# Predictions of a model fitted to DFT for possibly hypothetical materials (not simulated directly)

Compound  Space group  Functional  Estimated E_gap [eV]
BaCu2Zn5  Immm  ML-r2SCAN  0.0